Surrogate-model predictions

| Compound | Theory | Remark | Result |
|---|---|---|---|
| cubic V₃Sb(100)/CsCl-type NdCd(100) stack | ML-estimated r2SCAN+rVV10 | - | work per unit area to separate the interface into two free surfaces 2.88 J m-2 |
| rhombohedral PdCoO₂(0001)/tetragonal CuAu(101) stack | ML-estimated r2SCAN+rVV10 | - | work per unit area to separate the interface into two free surfaces 3.78 J m-2 |
| hexagonal WN(101̄0)/cubic ScPdSb(100) stack | ML-estimated r2SCAN+rVV10 | this method failed a lab check: work of separation | work per unit area to separate the interface into two free surfaces 1.39 J m-2 |
| phase III KNO₃(112̄0)/rhombohedral RbSmO₂(101̄4) stack | ML-estimated r2SCAN+rVV10 | - | work per unit area to separate the interface into two free surfaces 0.6 J m-2 |
| cubic ZrRh₃(110)/rhombohedral B₁₃C₂(0001) stack | ML-estimated r2SCAN+rVV10 | - | work per unit area to separate the interface into two free surfaces 4.39 J m-2 |
| cubic HfO₂(111)/hexagonal Li₃P(0001) stack | ML-estimated r2SCAN+rVV10 | - | work per unit area to separate the interface into two free surfaces 0.77 J m-2 |
| hexagonal NbAu₂(101̄0)/triclinic In₄Sn₃O₁₂(001) stack | ML-estimated r2SCAN+rVV10 | this method failed a lab check: work of separation | work per unit area to separate the interface into two free surfaces 3.74 J m-2 |
| P63/mmc CuAlO2(10-10) on Pnnm RuP2(101) | ML-estimated r2SCAN+rVV10 | - | work per unit area to separate the interface into two free surfaces 1.06 J m-2 |
| cubic NaCl(100)/tetragonal PrOBr(001) stack | ML-estimated r2SCAN+rVV10 | - | work per unit area to separate the interface into two free surfaces 0.35 J m-2 |
| CuAu(101) bonded to SrO(110) | ML-estimated r2SCAN+rVV10 | this method failed a lab check: a work of adhesion's change between two substrates | reversible work per unit area to separate the interface into two free surfaces 1.16 J m-2 |
| hexagonal VP(101̄0)/β-Lu₂Si₂O₇(110) stack | ML-estimated r2SCAN+rVV10 | this method failed a lab check: work of separation | work per unit area to separate the interface into two free surfaces 0.55 J m-2 |
| tetragonal NbAs(001)/CsCl-type LiTl(111) stack | ML-estimated r2SCAN+rVV10 | - | work per unit area to separate the interface into two free surfaces 2.28 J m-2 |
| rutile IrO₂(101)/cubic MgAu(111) stack | ML-estimated r2SCAN+rVV10 | - | work per unit area to separate the interface into two free surfaces 2.82 J m-2 |
| hexagonal AlB₂(101̄2)/half-Heusler ZrCoBi(100) stack | ML-estimated r2SCAN+rVV10 | this method failed a lab check: work of separation | work per unit area to separate the interface into two free surfaces 2.92 J m-2 |
| CsCl-type PrCd(100)/cubic SrTe(100) stack | ML-estimated r2SCAN+rVV10 | this method failed a lab check: work of separation | work per unit area to separate the interface into two free surfaces 0.65 J m-2 |
| Zn(0001) bonded to YB₂(101̄1) | ML-estimated r2SCAN+rVV10 | this method has passed no lab check, and failed one on pairs that react | reversible work per unit area to separate the interface into two free surfaces 2.06 J m-2 |
| fcc Ni(111)/orthorhombic Ba₂ZnAs₂(010) stack | ML-estimated r2SCAN+rVV10 | this method failed a lab check: work of separation | work per unit area to separate the interface into two free surfaces 1.42 J m-2 |
| tetragonal WSi₂(110)/cubic SrHg(100) stack | ML-estimated r2SCAN+rVV10 | - | work per unit area to separate the interface into two free surfaces 2.09 J m-2 |
| rhombohedral NaTmS₂(101̄4)/perovskite CaSnO₃(001) stack | ML-estimated r2SCAN+rVV10 | - | work per unit area to separate the interface into two free surfaces 0.94 J m-2 |
| hexagonal Y₅Ge₃(101̄0)/cubic YSb(100) stack | ML-estimated r2SCAN+rVV10 | - | work per unit area to separate the interface into two free surfaces 1.55 J m-2 |
| A15 Nb₃Te(100)/cubic ZrN(100) stack | ML-estimated r2SCAN+rVV10 | - | work per unit area to separate the interface into two free surfaces 2.68 J m-2 |
| tetragonal KInTe₂(100)/rhombohedral RbPrSe₂(0001) stack | ML-estimated r2SCAN+rVV10 | - | work per unit area to separate the interface into two free surfaces 0.33 J m-2 |
| Al(001) on Si3N4(10−10) (α-silicon nitride structure) | ML-estimated r2SCAN+rVV10 | this method failed its lab check | reversible work per unit area to separate the interface into two free surfaces 2.71 J m-2 |
| cubic YB₁₂(100)/NaTl-type LiGa(111) stack | ML-estimated r2SCAN+rVV10 | - | work per unit area to separate the interface into two free surfaces 1.96 J m-2 |